{"compound": "Au2CsAs", "space_group": "Cmcm, No. 63", "method": "ML-r2SCAN+rVV10", "CB1–CB2 separation [eV]": 0.20}
{"compound": "PtFr3H5", "space_group": "P4/mbm, No. 127", "method": "ML-r2SCAN+rVV10", "CB1–CB2 separation [eV]": 0.17}
{"compound": "RbCON4H", "space_group": "P-1", "method": "ML-DFT (r2SCAN)", "CB1–CB2 separation [eV]": 0.07}
{"compound": "SrGeSe2", "space_group": "Pnma, No. 62", "method": "ML-r2SCAN+rVV10", "CB1–CB2 separation [eV]": 0.03}
{"compound": "Tl5Na2CsI2F19", "space_group": "R3m, No. 160", "method": "ML-DFT (r2SCAN)", "CB1–CB2 separation [eV]": 2.38}
{"compound": "HfGa2N2O2", "space_group": "I4/mmm, No. 139", "method": "ML-DFT (r2SCAN)", "CB1–CB2 separation [eV]": 1.55}
{"compound": "Co2Tl2KF7", "space_group": "I4/mmm, No. 139", "method": "ML-DFT (r2SCAN)", "CB1–CB2 separation [eV]": 0.11}
{"compound": "Mg5Cl2O12", "space_group": "P1, No. 1", "method": "ML-DFT (r2SCAN)", "CB1–CB2 separation [eV]": 1.22}